Rough figures, taken from calculations and perturbed at random.

At the approximate HSE06 hybrid DFT level, the (+3/+2) thermodynamic transition level above the valence band edge for the (Ti_Zr–N_O) defect complex in monoclinic ZrO2 (P21/c, monoclinic) is about 1.88 eV.
For a system consisting of the (Zn_Ga–C_N) defect complex in GaN, the approximate r2SCAN meta-GGA lowest energy found relative to the nearest-neighbour configuration for defects 3.23 Å apart in charge state -2 is -0.30 eV.
The approximate r2SCAN meta-GGA energy barrier for migration within the (0 0 1) plane for interstitial Al (Al_i) diffusion in tetragonal ZrO2 (triply positive) (remark: 1 of the search's elastic bands or relaxations gave no result, which could hide a lower path; The r2SCAN search in 96 sites also met a path whose top is at only about 2.1 eV) is 3.28 eV.
For the pairing energy (V_Ga^-3 + H_i^+1 ⇌ (V_Ga-H_i)^-2, energy released on pairing) for the (H_i–V_Ga) defect complex in GaSb, the approximate r2SCAN meta-GGA value is 1.40 eV.
The approximate HSE06 hybrid DFT value of the pairing energy (neutral pair from neutral constituents, energy released on pairing) for N on O's site next to N on O's site in θ-Al2O3 (C2/m) is 2.2 eV.
Approximate r2SCAN meta-GGA pairing energy (Y_Ti^0 + Y_Ti^+1 ⇌ (Y_Ti-Y_Ti)^+1, energy released on pairing) for the (Y_Ti–Y_Ti) defect complex in anatase (TiO2) (remark: the host may rearrange around Y_Ti–Y_Ti(+1); the host may rearrange around Y_Ti(+1)): -0.56 eV.
Based on approximate HSE06 hybrid DFT, the metastable (+1/0) thermodynamic transition level below the conduction band edge for the point defect V_Zn in InGaZnO4 (P2/m, monoclinic, an ordered alloy) (remark: the host may rearrange around v_Zn(+1); a lower state of v_Zn(+1) may be missing) is estimated at about 1.6 eV.
Within approximate r2SCAN meta-GGA, the lowest energy found relative to the nearest-neighbour configuration for defects 4.52 Å apart in charge state 0 for the (Zn_Si–Se_Si) defect complex in Si comes to about 1.11 eV.
